## SiGeP2Pt10 (P4/mmm)
ML-r2SCAN meta-GGA results
volume-normalized absorption cross section of a small nanosphere in water (700–1350 nm): 2.89 μm²/μm³

## Ba2Ni15Sn2 (R-3m)
ML-r2SCAN meta-GGA results
volume-normalized absorption cross section of a small nanosphere in water (700–1350 nm): 4.72 μm²/μm³

## Ta2MoTi (C2/m)
ML-r2SCAN meta-GGA results
volume-normalized absorption cross section of a small nanosphere in water (700–1350 nm): 4.52 μm²/μm³

## MgNi3Ga (Cmcm)
ML-r2SCAN meta-GGA results
volume-normalized absorption cross section of a small nanosphere in water (700–1350 nm): 5.10 μm²/μm³

## Ca2Ta3In6Co3Sn4 (P4/nmm)
ML-r2SCAN meta-GGA results
volume-normalized absorption cross section of a small nanosphere in water (700–1350 nm): 4.13 μm²/μm³

## Sr4YHg5 (I4/mmm)
ML-r²SCAN+rVV10 results
volume-normalized absorption cross section of a small nanosphere in water (700–1350 nm): 6.62 μm²/μm³

## Co3Ni6Mo2As6P3 (I-4m2)
ML-r2SCAN meta-GGA results
volume-normalized absorption cross section of a small nanosphere in water (700–1350 nm): 4.69 μm²/μm³

## SrIrZnGa2 (P4/mmm)
ML-r2SCAN meta-GGA results
volume-normalized absorption cross section of a small nanosphere in water (700–1350 nm): 4.25 μm²/μm³

## EuZn11 (I41/amd)
ML-r2SCAN meta-GGA results
volume-normalized absorption cross section of a small nanosphere in water (700–1350 nm): 2.72 μm²/μm³

## Sc2IrPtMo4 (Amm2)
ML-r2SCAN meta-GGA results
volume-normalized absorption cross section of a small nanosphere in water (700–1350 nm): 3.48 μm²/μm³

## Pd8CuSi2 (Immm)
ML-r2SCAN meta-GGA results
volume-normalized absorption cross section of a small nanosphere in water (700–1350 nm): 4.37 μm²/μm³

## Y3Pd7Ge2 (I4/mmm)
ML-r2SCAN meta-GGA results
volume-normalized absorption cross section of a small nanosphere in water (700–1350 nm): 5.77 μm²/μm³

## Sc10Ga3Co3S2 (P63/mcm)
ML-r2SCAN meta-GGA results
volume-normalized absorption cross section of a small nanosphere in water (700–1350 nm): 5.07 μm²/μm³

## Ti3Al5 (Cmmm)
ML-r2SCAN meta-GGA results
volume-normalized absorption cross section of a small nanosphere in water (700–1350 nm): 5.20 μm²/μm³

## Y14Hf7Fe9 (Imma)
ML-r2SCAN meta-GGA results
volume-normalized absorption cross section of a small nanosphere in water (700–1350 nm): 5.10 μm²/μm³

## Ti5Be2B8 (Cmmm)
ML-r2SCAN meta-GGA results
volume-normalized absorption cross section of a small nanosphere in water (700–1350 nm): 5.56 μm²/μm³

## Y2Ir2FeSi (P4mm)
ML-r2SCAN meta-GGA results
volume-normalized absorption cross section of a small nanosphere in water (700–1350 nm): 4.38 μm²/μm³

## Al2Fe15SnRh4 (Cmm2)
ML-r2SCAN meta-GGA results
volume-normalized absorption cross section of a small nanosphere in water (700–1350 nm): 4.68 μm²/μm³

## ScNiZn5 (P4/mmm)
ML-r2SCAN meta-GGA results
volume-normalized absorption cross section of a small nanosphere in water (700–1350 nm): 4.97 μm²/μm³

## Mg3Y2ScPd6 (C2/m)
ML-r2SCAN meta-GGA results
volume-normalized absorption cross section of a small nanosphere in water (700–1350 nm): 4.57 μm²/μm³

## Hf2MnNi9 (P4/mmm)
ML-r2SCAN meta-GGA results
volume-normalized absorption cross section of a small nanosphere in water (700–1350 nm): 3.00 μm²/μm³

## Ce2Zn14BiPd4 (Cmcm)
ML-r2SCAN meta-GGA results
volume-normalized absorption cross section of a small nanosphere in water (700–1350 nm): 4.08 μm²/μm³

## VIrPd2 (Amm2)
ML-r2SCAN meta-GGA results
volume-normalized absorption cross section of a small nanosphere in water (700–1350 nm): 2.54 μm²/μm³

## La12IrPdRu3Rh3 (P-4)
ML-r2SCAN meta-GGA results
volume-normalized absorption cross section of a small nanosphere in water (700–1350 nm): 4.59 μm²/μm³

## La6MnRuSn2 (I4/mmm)
ML-r2SCAN meta-GGA results
volume-normalized absorption cross section of a small nanosphere in water (700–1350 nm): 5.51 μm²/μm³

## PtMgSi (P21/c)
ML-r2SCAN meta-GGA results
volume-normalized absorption cross section of a small nanosphere in water (700–1350 nm): 5.03 μm²/μm³

## La2Ni4AlSi (P-3m1)
ML-r2SCAN meta-GGA results
volume-normalized absorption cross section of a small nanosphere in water (700–1350 nm): 6.28 μm²/μm³

## V2Ni4Zn3 (P-3m1)
ML-r2SCAN meta-GGA results
volume-normalized absorption cross section of a small nanosphere in water (700–1350 nm): 4.42 μm²/μm³

## Ag24CdSn7 (Imm2)
ML-r2SCAN meta-GGA results
volume-normalized absorption cross section of a small nanosphere in water (700–1350 nm): 2.87 μm²/μm³

## La2Ni2Ge2BRh2 (Cmmm)
ML-r2SCAN meta-GGA results
volume-normalized absorption cross section of a small nanosphere in water (700–1350 nm): 5.97 μm²/μm³

## YVCuGa2 (I-4m2)
ML-r2SCAN meta-GGA results
volume-normalized absorption cross section of a small nanosphere in water (700–1350 nm): 5.40 μm²/μm³

## Y2MgGe (P4/mmm)
ML-r2SCAN meta-GGA results
volume-normalized absorption cross section of a small nanosphere in water (700–1350 nm): 5.95 μm²/μm³